Learned estimates of DFT results (not first-principles results):

| Compound | Space group | Case | Theory | Result |
|---|---|---|---|---|
| Rh2LaZn | Fm-3m | (110) surface | ML-RPBE | ΔE_CO* (RPBE) -2.02 eV |
| SnZn4Ba2Si3 | P-4m2 | (001) surface | ML-r2SCAN | r2SCAN-calculated adsorption energy E_ads for H2O -0.67 eV |
| NiRu2Ir2 | C2/c | (110) surface | an ML model of the study of adsorption in HSE06+D4 (starting from r2SCAN's structures) | HSE06-D4 Ead of N -0.96 eV |
| BiSnRa4 | I4mm | (100) surface | ML-RPBE | ΔE_H (RPBE) -0.41 eV |
| Be4MnFe | F-43m | (111) surface | ML-RPBE | ΔE_H (RPBE) -0.67 eV |
| Nb6Sc6C5 | Pmmn | (010) surface | ML-RPBE | ΔE_H (RPBE) -1.03 eV |
| Ti7CN8 | Fm-3m | (100) surface | ML-RPBE | ΔE_N (RPBE) 0.32 eV |
| GaYAs2 | Pna2_1 | (100) surface | an ML model of the study of adsorption in HSE06+D4 (starting from r2SCAN+rVV10's structures) | HSE06-D4 Ead of S -1.01 eV |
| Al5TiC4 | C2/m | (10-2) surface | ML-RPBE | ΔE_CO* (RPBE) -1.29 eV |
| CuCo5Ti2B2 | P4/mbm | (110) surface | ML-RPBE | ΔE_N (RPBE) -1.50 eV |
| Sc2YSiC | P4/mmm | (100) surface | ML-r2SCAN | meta-GGA (r2SCAN) adsorption energy for *H -1.15 eV |
| NbV5C3 | C2/m | (31-1) surface | an ML model of the study of adsorption in HSE06+D4 (starting from r2SCAN's structures) | OH adsorption energy (HSE06+D4) -2.35 eV |
| Li3AsSe4 | I-42m | (112) surface | an ML model of the study of adsorption in HSE06+D4 (starting from r2SCAN+rVV10's structures) | HSE06-D4 Ead of S 0.26 eV |
| Tc4Ga7AgNi4 | Immm | (111) surface | an ML model of the study of adsorption in HSE06+D4 (starting from r2SCAN+rVV10's structures) | HSE06-D4 Ead of S -1.89 eV |
| Fe2Ca6O | C2/m | (111) surface | ML-BEEF-vdW, on RPBE's structures | O adsorption energy (BEEF-vdW) -2.69 eV |
| zircon-type VDyO4 | - | (100) surface | an ML model of the study of adsorption in HSE06+D4 (starting from r2SCAN's structures) | HSE06-D4 Ead of H -0.11 eV |
| Ni2ZnSeS2 | Cmc21 | (110) surface | ML-RPBE | ΔE_CO* (RPBE) -0.70 eV |
| HfAl2 | I4/mmm | (110) surface | ML-RPBE | ΔE_N (RPBE) -1.48 eV |
| BeZn3Se4 | Cc | (010) surface | an ML model of the study of adsorption in HSE06+D4 (starting from r2SCAN+rVV10's structures) | HSE06-D4 Ead of S 0.63 eV |
| Pt2Hf2Mg | P4/mbm | (110) surface | ML-RPBE | ΔE_C (RPBE) 1.91 eV |
| Cu6Pt5Pd | P2/m | (112) surface | ML-RPBE | ΔE_O (RPBE) 1.08 eV |
| NaVS2 | R-3m | (11-23) surface | ML-RPBE | ΔE_CO* (RPBE) -0.40 eV |
| CuMo2Ir3 | P4/mmm | (110) surface | ML-RPBE | ΔE_O (RPBE) -0.63 eV |
| GaNiV | P6_3/mmc | (0001) surface | ML-RPBE | ΔE_H2O* (RPBE) -0.49 eV |